CoBi₄Te₇Pt₂ [Pmma] by ML-DFT (r2SCAN) → vibrational contribution to the free energy at 100 K 7.9 meV per atom